Learned estimates of DFT results for possibly hypothetical materials

With ML-r²SCAN+rVV10, we obtain for Hg4GeRuF12 (Fmm2) a compression modulus of 40 GPa.